formula & symmetry & method & estimated band gap [eV] \\
\hline
CeIrSb & Pnma & ML-r²SCAN & 0.00 \\
HgCuMgF7 & P21/c & ML-r²SCAN & 1.43 \\